Crystal	Symmetry	System	Theory	Specific surface energy [J m-2]
Na4 S5 Si2	P-1, no. 2	(1-11) face	ML-r²SCAN	0.3